Machine-learning estimates, not calculations

estimated HSE06 run on HfZrO4 (space group Pc), V_Zr defect with the Li interstitial as its nearest neighbour, an ordered alloy finished: reaction energy gain for v_Zr(0) + Li_i(+1) → v_Zr–Li_i(+1) = 1.71 eV
ML-HSE06 run on tetragonal SnO, Mo substituting for Sn paired with a N atom at an interstitial site finished: binding energy (positive if they attract) (Mo_Sn(+2) + N_i(-1) → Mo_Sn–N_i(+1)) = 1.2 eV
surrogate HSE06 run on 2H-WSe2, single Co interstitial as a nearest neighbour of the F_i defect finished: binding energy (attraction positive) for Co_i(+1) + F_i(-1) → Co_i–F_i(0) = 0.5 eV
ML-estimated r2SCAN run on bixbyite In2O3, Te_int carrying total charge +2 finished: energy barrier for diffusion (excluding formation) = 1.3 eV
surrogate HSE06 run on HfO2 (space group Pca21), K replacing a Hf atom paired with Sn on the Hf site finished: binding energy (positive if they attract) (K_Hf(-1) + Sn_Hf(0) → K_Hf–Sn_Hf(-1)) = 0.56 eV
ML-HSE06 run on tetragonal GeO2, Cr_i-Cu_i complex finished: pair binding energy at total charge +3 = -0.04 eV
estimated HSE06 run on Si-I, interstitial Co next to interstitial Mn finished: binding energy (attraction positive) for Co_i(0) + Mn_i(0) → Co_i–Mn_i(0) = 0.75 eV
ML-HSE06 run on beta-Si3N4, nearest-neighbor pair of an O_i interstitial and Al on the Si site finished: energy gain upon Al_Si(0) + O_i(0) → Al_Si–O_i(0) = 0.73 eV
surrogate r2SCAN run on LiTaO3 (space group R3c), interstitial W diffusion, rhombohedral, charge +2 finished: migration barrier = 2.24 eV
surrogate r2SCAN run on Al2O3 (space group R-3c), interstitial Si diffusion, corundum, charge -2 finished: migration barrier = 1.78 eV
estimated HSE06 run on 4H-SiC (space group P63mc), germanium replacing a silicon atom beside substitutional arsenic on the carbon sublattice finished: binding energy (positive if they attract) (As_C(+1) + Ge_Si(0) → As_C–Ge_Si(+1)) = -0.09 eV
ML-estimated HSE06 run on hexagonal La2O3 (space group P-3m1), Se replacing an O atom next to an extra, interstitial Be atom finished: binding energy (positive if they attract) (Se_O(0) + Be_i(+2) → Se_O–Be_i(+2)) = 0.29 eV
ML-estimated HSE06 run on wurtzite GaN (space group P63mc), one Li atom in an interstitial position as a nearest neighbour of Cr at an interstitial site (remark: shallow levels aren't counted) finished: transition level above valence band (+4/+3) = 0.16 eV
ML-predicted HSE06 run on cubic BN, Al-on-B substitution in the first coordination shell of a single Ti atom replacing B finished: binding energy with the Fermi level at mid-gap = -0.02 eV
ML-r2SCAN run on ZnO (space group P63mc), Ti migration by the interstitial mechanism, wurtzite, charge +1 finished: energy barrier for diffusion (excluding formation) = 1.01 eV
ML-estimated HSE06 run on zinc-blende ZnTe, Sb on Zn's site next to interstitial F finished: binding energy with the Fermi level at mid-gap = 0.58 eV
ML-HSE06 run on 3C-GaP, Se-on-P substitution and substitutional W on the Ga site side by side finished: equilibrium binding energy at the valence band's top = -0.81 eV
ML-estimated HSE06 run on bixbyite Sc2O3, Zr substituting for Sc beside substitutional Hf on the Sc sublattice (remark: shallow levels aren't counted) finished: 0/-1 level relative to the VBM = 5.37 eV
ML-HSE06 run on baddeleyite (ZrO2), complex of the Cl_i defect and one Na atom in place of a host Zr atom at nearest-neighbour separation finished: binding energy (Fermi level at mid-gap) = 1.39 eV
ML-predicted HSE06 run on 2H-WS2 (space group P63/mmc), Re on the W site next to interstitial K finished: binding energy of the complex formed via Re_W(-1) + K_i(+1) → Re_W–K_i(0) = 0.46 eV
estimated HSE06 run on CuAu-I ordered InGaAs2, zirconium at a gallium site next to a missing arsenic atom, an ordered alloy finished: binding energy with pair and constituents neutral = 0.31 eV
ML-estimated HSE06 run on bixbyite Y2O3, first-neighbour pair formed by Ga substituting for Y and the As_O substitutional defect (remark: shallow levels aren't counted) finished: E(+1/0) − E_VBM = 2.53 eV
ML-estimated HSE06 run on zinc-blende ZnS, Ca on Zn's site next to interstitial Co finished: neutral binding energy = 0.21 eV
estimated HSE06 run on 2H-MoS2 (space group P63/mmc), Ag atom occupying a Mo site paired with Ga replacing a Mo atom (remark: shallow levels aren't counted) finished: thermodynamic charge transition level (-1/-2) from the valence band = 0.59 eV